Surrogate-model predictions

We ran surrogate r2SCAN+rVV10 on P4/mmm MnGa(001) on I-42d MgGeAs2(110) (remark: this method failed a lab check: work of separation) and found that its work of separation is 2.28 J/m².

We ran surrogate r2SCAN+rVV10 on P4_2/mnm CoGa3(100) with a P6_3/mmc Ti(10-10) overlayer and found that its work of separation is 3.88 J/m².

We ran surrogate r2SCAN+rVV10 on I4/mmm K2HgO2(110) on P63mc CdSe(10-10) and found that its work of separation is 0.53 J/m².

We ran surrogate r2SCAN+rVV10 on Immm RbO(011) with a Pbcn Mo2C(111) overlayer (remark: this method failed a lab check: work of separation) and found that its work of separation is 0.99 J/m².

We ran surrogate r2SCAN+rVV10 on Fd-3m TiW(100) [bcc (100)] on I4/mcm Mo5Si3(110) and found that its work of separation is 4.37 J/m².

When Ta(110) on NaTaO3(010) (orthorhombic perovskite structure) is calculated with surrogate r2SCAN+rVV10 (remark: this method failed a lab check: a work of adhesion's change between two substrates), the work of separation is 1.32 J/m².

We ran surrogate r2SCAN+rVV10 on Fm-3m SrF2(110) with an I4/mmm CaO2(001) overlayer and found that its work of separation is 0.58 J/m².

When P2_12_12_1 GeF2(101) with a P6_3/mmc AlTi4N3(0001) overlayer is calculated with surrogate r2SCAN+rVV10 (remark: this method failed a lab check: work of separation), the work of separation is 2.58 J/m².